# A fitted model's guesses for possibly hypothetical materials (not simulated directly)

ML-HSE06 gives In1 Se3 Zr1 (P-3m1) a high-frequency dielectric constant ε_∞ of 8.6.
ML-r2SCAN+rVV10 predicts that non-crystalline Ge0.91B0.09O1.76N0.13 (remark: a learned potential made the glass) has an E_form of -1.66 eV atom⁻¹.
an ML model of a dielectric-dependent hybrid + spin-orbit coupling predicts that AgNbO3/Sr0.5Ca0.5Zr0.5Hf0.5O3 on LuGaO3(001) (remark: this method failed a lab check) has a valence band offset (first layer relative to the second layer) of 1.29 eV.
ML-r2SCAN and r2SCAN+rVV10 gives Tl2DyCl5 (Pnma) a low-frequency dielectric constant of 13.3.
ML-r2SCAN with HSE06 band edges predicts that a Hf-for-Zn substitution (HfZn) in Ag1 Ga1 S5 Zn3 (P1) (remark: further charges may be stable) has a (+/0) donor level above the valence band of 2.42 eV.
ML-r2SCAN with HSE06 band edges predicts that an In-site vacancy (VIn) in Ba1 F1 In1 O4 Sr2 (I4/mcm) (remark: further charges may be stable) has an acceptor ionization energy (0/−) of 1.58 eV.
ML-r2SCAN+rVV10 with HSE06 band edges predicts that 1L-GaTe on a graphite electrode (remark: this method failed a lab check) has an n-type SBH of 1.05 eV.
ML-r2SCAN predicts that Ir1 Mn1 Ni3 W1 (P4/mmm) has an estimated E_gap of 0.00 eV.
ML-HSE06+D3 predicts that Ga3 Mg3 P5 Si6 (C2) has a low-frequency dielectric constant of 12.0.
ML-r2SCAN gives Ge11 Hf9 N34 W3 Zr1 (Cc) a rigidity modulus of 95 GPa.
ML-r2SCAN gives Ir1 Si3 Y2 (P6_3/mmc) a free-carrier plasma frequency of 2.73 eV.
ML-r2SCAN+rVV10 gives amorphous Zr88Al12 oxynitride with 35% N (remark: a learned potential made the glass) an E_form of -2.87 eV atom⁻¹.